Lu8MgW8O in Pmm2
functional: ML-r2SCAN meta-GGA
C11: 218 GPa

CaLa2Si2 in P4/mbm
functional: ML-r2SCAN meta-GGA
C11: 107 GPa

ordered CaNi2Sb0.5P1.5 in P-4m2
functional: ML-r2SCAN meta-GGA
C11: 173 GPa

Bi3As2Se2 in C2/m
functional: ML-r2SCAN+rVV10
C11: 60 GPa

Ti2MoP2 in P4/mbm
functional: ML-r2SCAN meta-GGA
C11: 330 GPa

BaZn2Ti2O7 in Imm2
functional: ML-r2SCAN meta-GGA
C11: 219 GPa

HfNi3B26 in Pmmn
functional: ML-r2SCAN meta-GGA
C11: 502 GPa

pyrochlore Bi2Pt2O7
functional: ML-r2SCAN meta-GGA
C11: 300 GPa

Sr2CuTeO6 in P-1
functional: ML-r2SCAN meta-GGA
C11: 210 GPa

Ca2Al2Cu2SnRu in P1
functional: ML-r2SCAN meta-GGA
C11: 120 GPa

GaFe2AlC in P4mm
functional: ML-r2SCAN meta-GGA
C11: 266 GPa

LiYTe2 in R-3m
functional: ML-r2SCAN+rVV10
C11: 76 GPa

ordered Sr0.5Ca0.5La in R3m
functional: ML-r2SCAN meta-GGA
C11: 35 GPa

Ra8H10CoN4O6S2 in P-1
functional: ML-r2SCAN+rVV10
C11: 74 GPa

La4BaAsSe2 in P2/m
functional: ML-r2SCAN+rVV10
C11: 85 GPa

VRh4Zn2Sn in P4/mmm
functional: ML-r2SCAN meta-GGA
C11: 315 GPa

Mn3P4Ru3Pt2 in P63/mmc
functional: ML-r2SCAN meta-GGA
C11: 295 GPa

Sc2ZnO4 spinel
functional: ML-r2SCAN+rVV10
C11: 253 GPa

KMnPO4·H2O in Pmn21
functional: ML-r2SCAN+U
C11: 94 GPa

Ba5Sn2O9 in C2
functional: ML-r2SCAN meta-GGA
C11: 148 GPa

UAu2Si2 in P4/nmm
functional: ML-r2SCAN meta-GGA
C11: 171 GPa

Hf2NbVAs2 in Immm
functional: ML-r2SCAN meta-GGA
C11: 247 GPa

ordered Ba0.5Sr0.5Ga in P4/mmm
functional: ML-r2SCAN meta-GGA
C11: 51 GPa

Y2WPd9 in P4/mmm
functional: ML-r2SCAN meta-GGA
C11: 242 GPa